Note: every value here is a machine-learned estimate of the named method's result; none was calculated or measured. Some random noise has been added.

For the segregation energy (minimum dopant energy over interface sites minus its energy within the semiconductor) for interstitial Ag at the Ge(110) face beneath a layer of RhTe2 (remark: an idealized interface), the ML-r2SCAN value is -1.6 eV.
ML-HSE06 puts the pair stabilization energy (energy saved by combining two neutral defects into a neutral complex) for the nearest-neighbour configuration of interstitial Pd and Na at an interstitial site in Al2O3 (R-3c) at 1.2 eV.
The ML-HSE06 complex binding energy (sum of the two neutral formation energies minus that of the neutral pair) for one As atom in place of a host Te atom with one Mn atom in place of a host Cd atom as its nearest neighbour in CdTe (F-43m) is about 1.85 eV.
Our ML-HSE06 estimate of the pair binding energy (neutral charge states, negative if unbound) for a single Ru interstitial with interstitial Cr as its nearest neighbour in SnO2 (P42/mnm) is about 0.61 eV.
Based on ML-r2SCAN, the work of adhesion (energy per area to part the interface into relaxed surfaces, leaving the impurity where the energy is lower) for the Fe(110)/Co-ended FeSi-type CoSi(111) junction incorporating C at a dose of 4.5e14 cm^-2 (remark: not checked against measurements) is estimated at about 3.90 J/m².
Note that the ML-HSE06 binding energy for interstitial Mo directly beside a single Ga atom replacing Cu in cuprite Cu2O (remark: all defects neutral) is 1.7 eV.
The ML-HSE06 value of the pairing energy (isolated neutral defects minus neutral pair, positive if bound) for the defect formed when a single W vacancy captures an extra Au atom between lattice sites in bulk 2H-WSe2 is 2.2 eV.
Result for the Ti(0001)-on-Ga-ended Ti2GaC(0001) (211 MAX structure) interface carrying P at a coverage of 0.43 ML (remark: not checked against measurements), ML-r2SCAN level, relaxed work of adhesion: 2.4 J/m².
For the binding energy (neutral pair relative to its separate neutral parts, positive if bound) for Se substituting for N adjacent to one Li atom in an interstitial position in GaN (P63mc), the ML-HSE06 value is 0.7 eV.
System: the Co_i defect paired with one Ni atom in place of a host Ca atom at nearest-neighbour distance in CaF2 (Fm-3m) (remark: all defects neutral); functional: ML-HSE06; binding energy: about 3.3 eV.
With ML-HSE06, the binding energy (separated minus paired, all defects neutral) for an extra Ru atom between lattice sites paired with substitutional Ag on the Ge site at nearest-neighbour distance in Ge (Fd-3m) is 1.5 eV.
